# Learned estimates of DFT results for known or invented materials

* 3C-SiC(001) contacted by SrVO₃: ML-r2SCAN with HSE06 band edges (remark: this method failed a lab check) Ec − EF at the interface 0.37 eV
* Ge(110) contacted by PdSn: ML-r2SCAN with HSE06 band edges (remark: this method failed a lab check) Ec − EF at the interface 0.63 eV
* diamond(001) contacted by PtSn₄: ML-r2SCAN with HSE06 band edges (remark: this method failed a lab check) Ec − EF at the interface 4.59 eV
* GaN(101̄0) contacted by ScB₂: ML-r2SCAN with HSE06 band edges (remark: this method failed a lab check) Ec − EF at the interface 0.88 eV
* InGaAs₂(001) contacted by Hf₅Ga₃: ML-r2SCAN with HSE06 band edges (remark: this method failed a lab check) Ec − EF at the interface -0.10 eV
* AlGaN₂(0001̄) contacted by Ni₄B₃: ML-r2SCAN with HSE06 band edges (remark: this method failed a lab check) Ec − EF at the interface 1.45 eV
* ErAs on AlN(10-10): ML-r2SCAN with HSE06 band edges (remark: this method failed a lab check; 4f levels left out) Ec − EF at the interface 2.59 eV
* ZnTe(110) contacted by NiBi₂: ML-r2SCAN with HSE06 band edges (remark: this method failed a lab check) Ec − EF at the interface 1.24 eV
* ZnTe(001) contacted by Pt₃Sn: ML-r2SCAN with HSE06 band edges (remark: this method failed a lab check) Ec − EF at the interface 1.24 eV
* AlGaN₂(101̄0) contacted by LaPt₂: ML-r2SCAN with HSE06 band edges (remark: this method failed a lab check) Ec − EF at the interface 2.42 eV
* GaN(0001) contacted by RuGa: ML-r2SCAN with HSE06 band edges (remark: this method failed a lab check) Ec − EF at the interface 1.02 eV
* Si(001) contacted by TaNi₂: ML-r2SCAN with HSE06 band edges (remark: this method failed a lab check) Ec − EF at the interface 0.53 eV
* 3C-SiC(110) contacted by Zr₃Si₂: ML-r2SCAN with HSE06 band edges (remark: this method failed a lab check) Ec − EF at the interface 0.50 eV
* ZnO(101̄0) contacted by YS: ML-r2SCAN with HSE06 band edges (remark: this method failed a lab check) Ec − EF at the interface -0.09 eV
* Si(001) contacted by Nb₃Ir, with segregated Mo: ML-r2SCAN with HSE06 band edges (remark: this method failed a lab check) Ec − EF at the interface 0.43 eV
* WRh3 on Si(001), with segregated C: ML-r2SCAN with HSE06 band edges (remark: this method failed a lab check) Ec − EF at the interface 0.66 eV
* Ge(110) contacted by Ni₂P: ML-r2SCAN with HSE06 band edges (remark: this method failed a lab check) Ec − EF at the interface 0.58 eV
* InGaAs₂(001) contacted by NbPt₂: ML-r2SCAN with HSE06 band edges (remark: this method failed a lab check) Ec − EF at the interface -0.01 eV
* PtGe on AlN(10-10): ML-r2SCAN with HSE06 band edges (remark: this method failed a lab check) Ec − EF at the interface 2.93 eV
* Si(001) contacted by Ca₅Au₂: ML-r2SCAN with HSE06 band edges (remark: this method failed a lab check) Ec − EF at the interface 0.21 eV
* TiPdGe on ZnS(001): ML-r2SCAN with HSE06 band edges (remark: this method failed a lab check) Ec − EF at the interface 1.13 eV
* GaN(0001̄) contacted by Zr₂Ga: ML-r2SCAN with HSE06 band edges (remark: this method failed a lab check) Ec − EF at the interface 0.80 eV
* F-terminated diamond(001) contacted by CoSn₂: ML-r2SCAN with HSE06 band edges (remark: this method failed a lab check) Ec − EF at the interface 1.35 eV
* IrO2 on Si(001): ML-r2SCAN with HSE06 band edges (remark: this method failed a lab check) Ec − EF at the interface 0.56 eV